Estimates only: a machine-learned model predicted what each named method would give, and no value below is a calculation or measurement. Some random noise has been added.

For the Na-Si pair (Na_{i}–Si_{O}) in cubic indium sesquioxide, the binding energy (positive if they attract) (between neutral defects) at the estimated hybrid DFT (HSE06) level of theory is about 0.7 eV.
Method: estimated hybrid DFT (HSE06); property: binding energy of the complex (> 0 is attractive) for neutral defects; structure: the Mn–Sr complex (MnGa–SrGa) in cubic AsGa; value: 0.96 eV.
Here the interfacial segregation energy (energy at the preferred interface site, taking the semiconductor interior as zero) for the Al_i defect in the interfacial region of CaSi/SiGe(001) (remark: an idealized interface) is given by estimated DFT (r2SCAN) as -1.2 eV.
Applied to the Zn_i defect placed at the a-Ti0.8B0.2O1.63N0.18-on-SiGe(001) interface (remark: an idealized interface; a learned potential made the glass), estimated DFT (r2SCAN) gives the segregation energy per atom (most stable interface position minus a position inside the semiconductor) as -2.0 eV.
In the estimated DFT (r2SCAN) description of the Zr interstitial at an interface site in the TaIr3 (relaxed from COD 1538001)/Si(001) stack (remark: an idealized interface), the best-site segregation energy (interface minus semiconductor interior) is about -2.20 eV.
Modelling a Cl–Cr defect pair (Cl_Ge–Cr_Ge) in Ge with estimated hybrid DFT (HSE06), one finds that the binding energy (positive if bound) for neutral defects is 1.89 eV.
For the CoSi2 (fluorite type)/Ge(111) interface with an interstitial Ni atom (remark: an idealized interface), the segregation energy (dopant energy at the best interface site minus that inside the semiconductor) at the estimated DFT (r2SCAN) level of theory is -1.8 eV.
We report the estimated hybrid DFT (HSE06) E$_{bind}$ (neutral pair from neutral constituents, energy cost of separating the pair) for the Cu–C complex ($\mathrm{Cu_{Ga}}$–$\mathrm{C_{i}}$) in GaSb as 1.0 eV.
Going by estimated DFT (r2SCAN), the separation energy per unit area (after relaxation, impurity kept on the side that minimizes the energy) for Sc(0001) bonded to MgAl2O4(001) with C at a dose of 1.2e15 cm^-2 in between (remark: not checked against measurements) should be 0.7 J/m².
Estimated binding energy (positive if they attract) (between neutral defects) for the (La_Si–As_Si) defect complex in zinc blende Si0.5Ge0.5 (ordered alloy) (estimated hybrid DFT (HSE06)): 1.1 eV.
Property: binding energy (positive if they attract) (between neutral defects); system: Ru on Si's site next to interstitial Pd in zinc-blende SiGe (F-43m, an ordered alloy); estimated hybrid DFT (HSE06) value: about 1.06 eV.
With estimated r²SCAN+rVV10, the relaxed interfacial work of separation for the interface between Pb(001) and LiNbO3(11-20) containing Cl impurities at 3.7e14 cm⁻² (remark: this method failed a lab check: a work of adhesion's change between two substrates) is 0.6 J/m².
Using estimated hybrid DFT (HSE06), we find that the E_bind (energy cost of separating the pair) for neutral defects for Fe at an interstitial site neighboring a substitutional Te dopant in diamond cubic silicon is about 0.1 eV.
In the case of the Zn(0001)/W-terminated WC(0001) interface with 0.44 ML of H (remark: this method has passed no lab check, and failed one on pairs that react), the relaxed work of adhesion from estimated r²SCAN+rVV10 is about 1.9 J/m².
